{"formula": "In0.1875Al0.125Ga0.6875As/InAs heterojunction on a (001) InP substrate", "xc": "ML-HSE06 with spin–orbit coupling", "remark": "this method failed a lab check", "CBM of InAs relative to In0.1875Al0.125Ga0.6875As [eV]": -0.4}